Calculated results with some random noise added

Q: What does approximate HSE06 give for substitutional W on the Hf site as a nearest neighbour of the Mg-on-Hf substitution in HfZrO4 (space group Pc) (an ordered alloy) (remark: some electrons of Mg_Hf–W_Hf(-6) may be the host's own; Mg_Hf–W_Hf(-6) may not be converged; some electrons of W_Hf(-4) may be the host's own)?
A: The binding energy (positive if they attract) (Mg_Hf(-2) + W_Hf(-4) → Mg_Hf–W_Hf(-6)) is -1.2 eV.

Q: What does approximate HSE06 give for a complex of a Ge atom occupying an Al site and substitutional Ti on the Al sublattice in α-Al2O3 (remark: some electrons of Ge_Al–Ti_Al(-3) may be the host's own)?
A: The pair binding energy (Ge_Al(-2) + Ti_Al(-1) → Ge_Al–Ti_Al(-3)) is -0.29 eV.

Q: What does approximate HSE06 give for the Ga_Al-H_i pair in wurtzite AlN (space group P63mc)?
A: The pair binding energy at total charge -1 is -0.02 eV.

Task: estimate the approximate HSE06 result for the 1NN complex of a vacant O site with the N_O substitutional defect in α-quartz SiO2 (remark: N_O–v_O(0) has rearranged away from the named sites).
Answer: charge-conserving binding energy for N_O(0) + v_O(0) → N_O–v_O(0) 1.56 eV

Q: What does approximate HSE06 give for the Fe_Ga-H_i complex in alpha-GaN?
A: The neutral binding energy is 1.84 eV.

Task: estimate the approximate HSE06 result for Sr on the Hf site beside La in place of one Hf atom in ferroelectric orthorhombic HfO2.
Answer: binding energy associated with La_Hf(-1) + Sr_Hf(0) → La_Hf–Sr_Hf(-1) 0.56 eV

Task: estimate the approximate HSE06 result for a Zr atom occupying a Sc site beside Mg replacing a Sc atom in cubic Sc2O3.
Answer: E(0/-2) − E_VBM 5.26 eV

Q: What does approximate r2SCAN give for O(i) in bcc Nb?
A: The migration energy (in all three dimensions) is 1.59 eV.

Q: What does approximate HSE06 give for C on the Si site next to O at a C site in 3C-SiC?
A: The neutral binding energy is 2.53 eV.

Task: estimate the approximate HSE06 result for O on As's site next to a vacancy of As in zinc-blende AlAs (space group F-43m) (remark: the host may rearrange around O_As–v_As(+2); the host may rearrange around O_As–v_As(+1); O_As–v_As can rearrange into a lower defect).
Answer: +2/+1 thermodynamic level (from VBM) 0.65 eV

Q: What does approximate HSE06 give for a nearest-neighbor pair of a vacancy on the carbon site and a missing carbon atom in cubic diamond (C)?
A: The neutral complex dissociation energy is 3.92 eV.

Task: estimate the approximate HSE06 result for Si on Ga's site next to a vacancy of Ga in zinc-blende GaP (remark: Si_Ga–v_Ga can rearrange into a lower defect; v_Ga can rearrange into a lower defect).
Answer: neutral-state association energy 2.27 eV

Task: estimate the approximate HSE06 result for Au occupying one Si site in the first coordination shell of an interstitial Li atom in Si-I.
Answer: pair binding energy (Au_Si(-1) + Li_i(+1) + 2 e⁻ → Au_Si–Li_i(-2)) 1.28 eV

Task: estimate the approximate HSE06 result for a nearest-neighbor pair of beryllium substituting for boron and aluminum in place of one boron atom in h-BN.
Answer: 0/-1 thermodynamic level (from VBM) 1.38 eV

Q: What does approximate HSE06 give for the C_P-P_In complex in zinc-blende InP?
A: The stabilization energy of the pair in C_P(-1) + P_In(+2) → C_P–P_In(+1) is 0.92 eV.

Q: What does approximate HSE06 give for a complex of beryllium at a gallium site and a gallium atom at an interstitial site in monoclinic Ga2O3 (remark: Be_Ga–Ga_i(+2) has rearranged away from the named sites)?
A: The binding energy (positive if they attract) (Fermi level at mid-gap) is 2.99 eV.